Output of a DFT surrogate for real and hypothetical materials (not simulated directly)

compound & space group & theory & result \\
\hline
monoclinic Y$_{5}$MoSe$_{4}$ & C2/m & ML-r2SCAN & bulk modulus 75 GPa \\
orthorhombic SrZr$_{2}$GeAs$_{3}$P & Cmcm & ML-r2SCAN & shear modulus G 51 GPa \\
cubic Ti$_{2}$Cu$_{3}$Ni$_{9}$O$_{16}$ & Fm$\bar{3}$m & ML-r2SCAN & lattice contribution to the thermal conductivity at 300 K (directional average, single isotope per element, r2SCAN + BTE) 8.6 W/(m K) \\
orthorhombic ordered Mo$_{0.5}$W$_{0.5}$C & Pmm2 & ML-PBEsol & bulk modulus 367 GPa \\
TiS$_{2}$/1L WSSe (Se side down) junction & - & ML-r2SCAN+rVV10 & W$_{ad}$ (unrelaxed) 0.30 J m⁻² \\
monoclinic Ca$_{3}$PtP & P2$_{1}$/c & ML-r2SCAN+rVV10 & predicted VBM–CBM gap 0.00 eV \\
CaHI (001) deposited on cubic GeTe (100), coincidence cell 3 & - & ML-r2SCAN+rVV10 with HSE06 band edges & barrier height for holes going from CaHI to GeTe -2.43 eV \\
P43212 ZnP2(001) on Fm-3m Rb2TeCl6(110) & - & ML-r2SCAN+rVV10 with HSE06 band edges & barrier height for holes going from ZnP$_{2}$ to Rb$_{2}$TeCl$_{6}$ 1.86 eV \\